Rough figures, taken from calculations and perturbed at random

Within approximate HSE06, a vacancy on the Ga site paired with a F interstitial in wurtzite GaN (remark: v_Ga–F_i can rearrange into a lower defect) is found to have a E_C − ε(-1/-2) of 1.12 eV. A H atom at an interstitial site beside a Sr atom occupying a Hf site in monoclinic HfO2 (P21/c) was studied in approximate HSE06, where its transition level below conduction band (-1/-3) equals 0.67 eV. Within approximate HSE06, substitutional La on the Zr site paired with the Ga_Hf substitutional defect at nearest-neighbour distance in Hf0.5Zr0.5O2 in hafnia's polar orthorhombic form, with Hf and Zr in alternate (001) planes (remark: some electrons of Ga_Hf–La_Zr(-4) may be the host's own; the host may rearrange around Ga_Hf–La_Zr(-4)) is found to have a transition level below conduction band (-2/-4) of 0.09 eV. Within approximate HSE06, substitutional Ga on the Al site adjacent to the Zn-on-Al substitution in wurtzite AlN is found to have a E_C − ε(0/-1) of 5.1 eV. Within approximate HSE06, Sr substituting for La directly beside a vacant O site in hexagonal La2O3 is found to have a charge transition level (0/-1) below the conduction band minimum of 1.12 eV. Within approximate HSE06, the W_Mo-V_Mo pair in bulk 2H-MoS2 is found to have a transition level below conduction band (0/-1) of 0.98 eV. Within approximate HSE06, S substituting for Si next to substitutional Se on the Si site in silicon is found to have a CBM-referenced depth of ε(+1/0) of 0.01 eV. Within approximate HSE06, the O_N substitutional defect and the C-on-N substitution on neighbouring sites in beta-Si3N4 (P63/m) (remark: C_N–O_N(-1) has rearranged away from the named sites; the host may rearrange around C_N–O_N(-1)) is found to have an energy of the 0/-1 transition below the conduction band bottom of 1.75 eV. N on O's site in ZrSiO4 (I41/amd) was studied in approximate HSE06 (remark: the host may rearrange around N_O(+4)), where its energy of the +4/+2 transition below the conduction band bottom equals 5.82 eV. The V_N-V_Si pair in Si2N2O (Cmc21) was studied in approximate HSE06 (remark: v_N–v_Si(-1) can rearrange into a lower defect; v_N–v_Si(-2) can rearrange into a lower defect; v_N–v_Si can rearrange into a lower defect), where its -1/-2 level below the conduction band minimum equals 3.17 eV. Ca on Al's site next to Cl on O's site in α-Al2O3 was studied in approximate HSE06 (remark: Ca_Al–Cl_O(-2) has rearranged away from the named sites; the host may rearrange around Ca_Al–Cl_O(-2); at or just beyond a band edge in HSE06), where its CBM-referenced depth of ε(0/-2) equals 0.01 eV. Within approximate HSE06, an empty P lattice site and N on the P sublattice side by side in zinc-blende InP is found to have a transition level below conduction band (+3/+1) of 0.74 eV. Y in place of one Hf atom beside a F atom occupying an O site in zircon-type HfSiO4 was studied in approximate HSE06 (remark: the host may rearrange around F_O–Y_Hf(-2)), where its E_C − ε(0/-2) equals 1.27 eV. Li on Zn's site in wurtzite ZnO (P63mc) was studied in approximate HSE06 (remark: a level of Li_Zn(0) may be missing; Li_Zn probably holds its hole too weakly here), where its CBM-referenced depth of ε(0/-1) equals 2.47 eV. The La_Ca substitutional defect in the first coordination shell of Na occupying one Ca site in fluorite CaF2 was studied in approximate HSE06, where its transition level below conduction band (+1/0) equals 8.25 eV. The first-neighbour pair formed by a single Ca atom replacing Y and the Si-on-Y substitution in bixbyite Y2O3 was studied in approximate HSE06, where its energy of the 0/-2 transition below the conduction band bottom equals 1 eV.